Calculated results with some random noise added

crystal, space group, system, method, remark, result
4H-SiC, -, O in an interstitial position, approximate hybrid DFT (HSE06), -, ε(−2/0) − Ev 2.76 eV
HfZrO4, Pc, "vacancy of O next to a vacancy of O, an ordered alloy", approximate hybrid DFT (HSE06), -, ε(−2/0) − Ev 4.75 eV
diamond cubic Si, Fd3̄m, B substitutional complexed with an In substitutional, approximate hybrid DFT (HSE06), -, ε(−1/0) − Ev 0.38 eV
HfSiO₄, I4₁/amd, Si-on-Hf antisite, approximate hybrid DFT (HSE06), -, ε(−2/−1) − Ev 5.13 eV
rutile SnO2, P42/mnm, Mg on Sn's site, approximate hybrid DFT (HSE06), -, ε(−2/−1) − Ev 0.98 eV
theta-Al2O3, C2/m, N on O's site next to a vacancy of O, approximate hybrid DFT (HSE06), -, ε(−1/+1) − Ev 3.48 eV
wurtzite AlN, -, substitutional Zr impurity at the Al site, approximate hybrid DFT (HSE06), -, ε(−1/0) − Ev 5.13 eV
monoclinic ZrO₂, -, substitutional F impurity at the O site complexed with a vacancy on the O sublattice, approximate hybrid DFT (HSE06), at or just beyond a band edge in HSE06, ε(−2/−1) − Ev 5.25 eV
anatase (TiO₂), -, substitutional Mg impurity at the Ti site complexed with a substitutional N impurity at the O site, approximate hybrid DFT (HSE06), Mg_Ti–N_O(+5) has rearranged away from the named sites; Mg_Ti–N_O(+5) may not be converged, ε(+2/+5) − Ev 2.12 eV
h-BN, -, substitutional Al impurity at the B site complexed with a N-on-B antisite, approximate hybrid DFT (HSE06), some electrons of Al_B–N_B(-2) may be the host's own; the host may rearrange around Al_B–N_B(-2), ε(−2/0) − Ev 4.87 eV
beta-Si3N4, P63/m, Mg on Si's site next to Ti on Si's site, approximate hybrid DFT (HSE06), the host may rearrange around Mg_Si–Ti_Si(+1), ε(0/+1) − Ev 0.3 eV
tungstenite (WS₂), P6₃/mmc, substitutional C impurity at the S site complexed with a substitutional C impurity at the S site, approximate hybrid DFT (HSE06), -, ε(−1/0) − Ev 0.46 eV
zinc-blende CdTe, F4̄3m, substitutional As impurity at the Te site complexed with a vacancy on the Cd sublattice, approximate hybrid DFT (HSE06), the host may rearrange around As_Te–v_Cd(-1); As_Te–v_Cd can rearrange into a lower defect, ε(−2/−1) − Ev 0.93 eV
zinc-blende Si₀.₅Ge₀.₅, F4̄3m, "germanium divacancy, ordered alloy structure", approximate hybrid DFT (HSE06), v_Ge–v_Ge(+1) can rearrange into a lower defect; v_Ge–v_Ge(0) can rearrange into a lower defect; at or just beyond a band edge in HSE06, ε(0/+1) − Ev 0.18 eV
zinc-blende InP, F-43m, Mg on In's site next to a vacancy of In, approximate hybrid DFT (HSE06), Mg_In–v_In(0) can rearrange into a lower defect; the host may rearrange around Mg_In–v_In(0); Mg_In–v_In can rearrange into a lower defect, ε(−3/0) − Ev 0.83 eV
ZnTe, F-43m, P on Te's site next to P on Te's site, approximate hybrid DFT (HSE06), -, ε(−2/0) − Ev 0.3 eV